Surrogate-model predictions

We ran ML-r²SCAN+rVV10 on Cu (100) covered by Co$_{2}$FeAl (110) and found that its work of separation is 3.48 J/m².
When Sr$_{2}$SnS$_{4}$ (010) covered by Ca$_{2}$Si (001) is calculated with ML-r²SCAN+rVV10, the work of separation is 1.48 J/m².
We ran ML-r²SCAN+rVV10 on GaSb (110) covered by CuGaO$_{2}$ (01-12) and found that its work of separation is 0.68 J/m².
When I41md NbP(001) on Pbam Ca2SnO4(101) is calculated with ML-r²SCAN+rVV10 (remark: this method failed a lab check: work of separation), the work of separation is 2.14 J/m².
We ran ML-r²SCAN+rVV10 on W$_{2}$B (101) covered by TaC (100) and found that its work of separation is 3.71 J/m².
When TmNiSb (100) covered by hexagonal C (0001) is calculated with ML-r²SCAN+rVV10 (remark: this method failed a lab check: work of separation), the work of separation is 0.68 J/m².
When NbSe$_{2}$ (0001) covered by ZrB$_{2}$ (0001) is calculated with ML-r²SCAN+rVV10, the work of separation is 2.84 J/m².
When Cmcm TiSi2(010) on I4/mcm Ir3Si(101) is calculated with ML-r²SCAN+rVV10, the work of separation is 4.92 J/m².
We ran ML-r²SCAN+rVV10 on TiGa$_{3}$ (101) covered by TaP (001) and found that its work of separation is 3.95 J/m².
We ran ML-r²SCAN+rVV10 on Na (110) on a Sr$_{2}$TiO$_{4}$ (001) (K2NiF4 structure) substrate (remark: this method failed a lab check: a work of adhesion's change between two substrates) and found that its work of separation is 0.5 J/m².
We ran ML-r²SCAN+rVV10 on AuSn$_{4}$ (010) covered by PtTe (0001) and found that its work of separation is 0.51 J/m².
When Mo$_{5}$Si$_{3}$ (101) covered by Mo$_{5}$Ge$_{3}$ (101) is calculated with ML-r²SCAN+rVV10, the work of separation is 4.55 J/m².